Estimated by a model fitted to DFT

We ran surrogate HSE06 on the C-on-O substitution directly beside substitutional C on the O site in α-BeO and found that its binding energy (positive if they attract) (C_O(0) + C_O(+1) → C_O–C_O(+1)) is 4.22 eV. We ran ML-HSE06 on La occupying one Ge site directly beside one I atom in place of a host O atom in rutile GeO2 and found that its binding energy (Fermi level at the valence band's top) is 1.86 eV. When boron at a silicon site next to a Na_i interstitial in β-Si3N4 is calculated with ML-HSE06, the charge-conserving binding energy for B_Si(0) + Na_i(+1) → B_Si–Na_i(+1) is 0.5 eV. We ran ML-estimated HSE06 on the P_C-Cl_i complex in diamond (remark: shallow levels aren't counted) and found that its location of ε(+2/+1) above the valence band edge is 1.68 eV. When a complex of Pd in place of one Si atom and a Fe_i interstitial in silicon is calculated with surrogate HSE06 (remark: shallow levels aren't counted), the transition level above valence band (+1/0) is 0.46 eV. When La migration by the interstitial mechanism in SnO in P4/nmm (tetragonal, charge +3) is calculated with ML-estimated HSE06, the migration barrier is 1.13 eV. When interstitial Bi atoms, q = +1 in MoS2 (bulk 2H) is calculated with surrogate HSE06, the diffusion barrier is 1.26 eV. We ran ML-HSE06 on substitutional Te on the Sb site and a single Cr interstitial on neighbouring sites in zinc-blende GaSb and found that its energy gain upon Te_Sb(+1) + Cr_i(0) + e⁻ → Te_Sb–Cr_i(0) is 0.25 eV. We ran ML-HSE06 on the Mg_Hf-Be_i complex in zircon-type HfSiO4 and found that its E_B (neutral) is 10.65 eV. We ran surrogate HSE06 on As at a Ge site paired with interstitial K in diamond-cubic Ge and found that its fixed-charge binding energy for As_Ge(+1) + K_i(+1) → As_Ge–K_i(+2) is -0.27 eV. When C on O's site next to a vacancy of Ga in β-Ga2O3 is calculated with ML-estimated HSE06 (remark: shallow levels aren't counted), the location of ε(+5/+4) above the valence band edge is 1.5 eV. When a nearest-neighbor pair of a K atom at an interstitial site and Zr in place of one Ga atom in wurtzite GaN is calculated with ML-HSE06 (remark: shallow levels aren't counted), the ε(+2/0) above the valence band maximum is 3.19 eV.